Hf2O7Sc2 (Fd-3m), (211) slab by an ML model of the study of adsorption in HSE06+D4 (starting from r2SCAN's structures) → OH adsorption energy (HSE06+D4) -0.76 eV
ordered inverse spinel O4TiZn2, Li at the Zn position by ML-r2SCAN with HSE06 band edges (remark: further charges may be stable) → transition level ε(0/-1) measured from the VBM 0.66 eV
Ba(110) on top of Si3N4(10−10) (β-silicon nitride structure) by ML-r2SCAN+rVV10 (remark: this method failed a lab check) → interfacial work of separation 2.31 J m-2
amorphous Si60B20Al20 oxynitride with 58% N by ML-r2SCAN+rVV10 (remark: a learned potential made the glass) → formation energy relative to the pure elements -1.77 eV/atom